Estimates, from a fitted model

# ML-estimated energy gap [eV]; ML-estimated bulk modulus K [GPa]
lutetium(III) selenide | 2.4 55
Ba2GdInS5 | 2.9 51
Bi3ClS4 | 1.3 35.6
Sr0.03Ca2.97B2N4 | 3.9 91
KEr(CO3)2 | 6.0 58
Ba2NiW0.98Mo0.02O6 | 3.1 147
Cs0.8Rb0.2NiI3 | 1.5 14.3
Tl2Zn3As4 | 0.54 57
RbEr2FS7 | 2.4 36.4
Fe0.1In0.9S | 1.1 47.9
trigonal K0.2Cs1.8Sc2P2O7 (space group P-3m1, #164) | 5.3 67
cesium tetrabromopalladate(II) | 1.9 10.6
KCo2Cu3O6 | 1.1 63
RbAgP1.4As0.6O6 | 3.6 45.0
Sb2.32As0.68S2 | 1.0 36.6
Cs4CdI6 | 4.2 10.0
Na2MnSe2 | 2.5 29.0
Cs2I6RbSc | 3.0 11.5
Ge0.14Pb0.86Se | 0.25 48.6
Tl2TeI5.4Br0.6 | 1.5 15.9
CsTb2NaS4 | 3.5 46.8
BaMgBi0.99Sb0.01F | 0.9 41.4
CsPb2Cl2.4I2.6 | 3.2 14.0
Y1.97Eu0.03O2S | 4.7 122